Estimated by a model fitted to DFT

{"formula": "InGaZnO4", "sg": "P2/m", "case": "1NN complex of an extra Li atom between lattice sites with the Ca_In substitutional defect, an ordered alloy", "xc": "ML-estimated HSE06", "remark": "shallow levels aren't counted", "+1/0 level below the conduction band minimum [eV]": 2.86}
{"formula": "monoclinic HfO2", "sg": "P21/c", "case": "single Re atom replacing Hf in the first coordination shell of a vacancy left by a missing Hf atom", "xc": "ML-estimated HSE06", "remark": "shallow levels aren't counted", "+2/-1 ionization level above the VBM [eV]": 1.24}